Values estimated by a neural network for possibly hypothetical materials.

When a (100)-oriented surface of pyrite-type OsTe2 is calculated with ML-DFT-r2SCAN, the surface energy is 1.11 J/m2.